Crystal  Space group  Method  Predicted bandgap [eV]
Ba2YTi3O8  #123  ML-hybrid DFT (HSE06)  0.0
ordered In2.5Ga0.5S4  #15  ML-hybrid DFT (HSE06)  1.0
Cs3TiF7  #8  ML-hybrid DFT (HSE06)  5.8
CsLuTa2Si3O13  P31c  ML-hybrid DFT (HSE06)  5.8